Approximate values from a learned model for known or invented materials.

an ML model of the study of adsorption in HSE06+D4 (starting from r²SCAN's structures) run on Sm6Ta2Nb4O21(101) surface in Pc finished: adsorption energy of Cl by HSE06+D4 = -2.92 eV
ML-RPBE run on Ti29N30 in P3m1, (0001) surface finished: adsorption energy of N by RPBE = 0.77 eV
ML-r2SCAN meta-GGA run on La6CP2(100) surface in P21/c finished: adsorption energy of F by r2SCAN = -3.43 eV
ML-RPBE run on MgRhGe in P213, (110) surface finished: adsorption energy of CO by RPBE = -1.29 eV